A fitted model's guesses for real and hypothetical materials (not simulated directly).

Compound & Symmetry & Functional & Vibrational free energy (50 K) [meV/atom] \\
\hline
monoclinic BiNiO3 & P2_1/c & ML-DFT (r2SCAN) & 56 \\
triclinic Rb6Si2Ag6Ge3S16 & P-1 & ML-DFT (r2SCAN) & 33 \\